Predictions of a model fitted to DFT for real and hypothetical materials (not calculations):

Calculations on copper(111)/strontium molybdate(IV) (110) with ML-r2SCAN+rVV10 (remark: this method failed a lab check) yield a work of separation of 1.50 J/m².
With ML-r2SCAN+rVV10, we obtain for aluminum(111)/α-cristobalite-type silica(111) (remark: this method failed a lab check) a work of separation of 0.58 J/m².
Calculations on platinum(111)/B-terminated titanium diboride (0001) with ML-r2SCAN+rVV10 (remark: this method failed a lab check) yield a work of separation of 4.39 J/m².
With ML-r2SCAN+rVV10, we obtain for Rh(001) on MgSiN2(100) (β-NaFeO2 structure) (remark: this method failed a lab check) a work of separation of 2.82 J/m².